Surrogate-model predictions for real and hypothetical materials (not first-principles results):

Calculations on single-layer indium monoselenide/rhodium ditelluride with ML-r²SCAN+rVV10 with HSE06 band edges (remark: this method failed a lab check) yield a Schottky barrier Φn of 0.86 eV.